Estimates, from a fitted model

Columns: ML-estimated band gap energy [electron volts]; ML-estimated bulk modulus B [GPa]; ML-estimated volume per atom [Å³]; ML-estimated formation enthalpy [eV/atom]
Ba0.4Ca3.6AsPO, 1.70, 58, 23, -1.86
Er2Ir1.2Pt0.8S7, 1.14, 92, 19.3, -1.29
MgLaAsSO3, 3.38, 68, 16.5, -2.49
Co0.97Ni0.03P3, 0.41, 161, 14.2, -0.45
SnHoKS4, 2.47, 28.9, 27, -1.44
BaSiGa2Se6, 2.82, 39.5, 26, -1.09
La6TeS12, 2.36, 63, 24, -2.03
Bi2Se0.15S2.85, 1.17, 37.2, 25, -0.31
TaNaN2, 2.14, 138, 11.8, -1.08
B1.8Sb0.2YO4F [P4/mmm], 4.98, 119, 11.0, -3.19
Cs0.3Rb0.7SbS6, 2.26, 15.2, 27, -0.49
HgSbS2, 1.77, 23.9, 25, -0.25
Eu(SbO2)2, 1.93, 37.8, 17.8, -2.11
Y14Ca5O26, 5.64, 130, 13.9, -3.77
Eu2CrCuO6, 1.26, 165, 11.4, -2.60
Co3P2S8, 1.89, 35.9, 19.0, -0.48